# ML estimates for materials that may not exist

We ran ML-r²SCAN+rVV10 on Pm-3m VRh3(110) on I41/amd Mo2N(001) (remark: this method failed a lab check) and found that its work of separation is 4.14 J/m^2.
We ran ML-r²SCAN+rVV10 on Pm-3n Mo3Ge(100) on Fm-3m Co(100) (remark: this method failed a lab check) and found that its work of separation is 4.28 J/m^2.
When Pm-3m Cu3Au (111) deposited on C2/c V2Se9 (110) is calculated with ML-r²SCAN+rVV10 (remark: this method failed a lab check), the work of separation is 1.21 J/m^2.
We ran ML-r²SCAN+rVV10 on Fm-3m K2Pt(111) on Cmc21 Zn2PN3(100) (remark: this method failed a lab check) and found that its work of separation is 0.84 J/m^2.
When Fm-3m ScSe (100) deposited on P63/mmc Ti3AlC2 (0001), lattice match 2 is calculated with ML-r²SCAN+rVV10 (remark: this method failed a lab check), the work of separation is 2.41 J/m^2.
We ran ML-r²SCAN+rVV10 on Cmcm TaB (111) deposited on Fddd BaAu2P4 (111) (remark: this method failed a lab check) and found that its work of separation is 2.60 J/m^2.
When Fm-3m TiC (100) deposited on P42/mnm TiO2 (110) is calculated with ML-r²SCAN+rVV10 (remark: this method failed a lab check), the work of separation is 0.84 J/m^2.
We ran ML-r²SCAN+rVV10 on Immm Rb2PtS2 (001) deposited on F-43m GaSb (110) (remark: this method failed a lab check) and found that its work of separation is 0.33 J/m^2.
We ran ML-r²SCAN+rVV10 on F-43m SiC(110) on R-3m Al4C3(0001) (remark: this method failed a lab check) and found that its work of separation is 1.67 J/m^2.
We ran ML-r²SCAN+rVV10 on Pnma NiGe(101) on P212121 BaGeO3(001) (remark: this method failed a lab check) and found that its work of separation is 0.84 J/m^2.
We ran ML-r²SCAN+rVV10 on Pm-3n V3Sb(110) on F-43m AgI(110) (remark: this method failed a lab check) and found that its work of separation is 2.34 J/m^2.
When I4/mmm MoSi2 (001) deposited on R-3 Y6WO12 (01-12), lattice match 2 is calculated with ML-r²SCAN+rVV10 (remark: this method failed a lab check), the work of separation is 1.53 J/m^2.
We ran ML-r²SCAN+rVV10 on Pnma PtSi(101) on Pmmn Cu3Sn(100) (remark: this method failed a lab check) and found that its work of separation is 2.42 J/m^2.
We ran ML-r²SCAN+rVV10 on F-43m SiC (110) deposited on Fm-3m GeTe (110) (remark: this method failed a lab check) and found that its work of separation is 1.67 J/m^2.
We ran ML-r²SCAN+rVV10 on Fm-3m Cs2GeF6 (111) deposited on P63/mmc WS2 (0001) (remark: this method failed a lab check) and found that its work of separation is 0.21 J/m^2.
We ran ML-r²SCAN+rVV10 on P-3m1 PtS2 (0001) deposited on Imma SiB3 (100), lattice match 4 (remark: this method failed a lab check) and found that its work of separation is 1.70 J/m^2.
When I4/mcm CuAl2(110) on Fm-3m BaS(100) is calculated with ML-r²SCAN+rVV10 (remark: this method failed a lab check), the work of separation is 0.76 J/m^2.
When Pn-3m SiC2N4(111) on C2/c LaNbO4(010) is calculated with ML-r²SCAN+rVV10 (remark: this method failed a lab check), the work of separation is 1.07 J/m^2.
When P6/mmm NbAu2 (11-20) deposited on Fm-3m La (100) is calculated with ML-r²SCAN+rVV10 (remark: this method failed a lab check), the work of separation is 3.06 J/m^2.
We ran ML-r²SCAN+rVV10 on P4/mmm Ba2Nb5O9 (001) deposited on Fm-3m ThO2 (111) (remark: this method failed a lab check) and found that its work of separation is 0.96 J/m^2.
We ran ML-r²SCAN+rVV10 on Pnma HfSi (001) deposited on P-6m2 GaSe (0001) (remark: this method failed a lab check) and found that its work of separation is 0.52 J/m^2.
When F-43m TiNiSn (110) deposited on P-3m1 La2O3 (0001) is calculated with ML-r²SCAN+rVV10 (remark: this method failed a lab check), the work of separation is 1.84 J/m^2.
We ran ML-r²SCAN+rVV10 on Fm-3m CaF2 (110) deposited on I-42d CuInSe2 (110) (remark: this method failed a lab check) and found that its work of separation is 0.64 J/m^2.
We ran ML-r²SCAN+rVV10 on Pbcn V2C (110) deposited on P21/c As2Se3 (010) (remark: this method failed a lab check) and found that its work of separation is 3.81 J/m^2.